Machine-learning estimates, not calculations

ErSb(100) on Hf5Te4(110) by ML-predicted r²SCAN+rVV10 -> work of separation 0.87 J/m²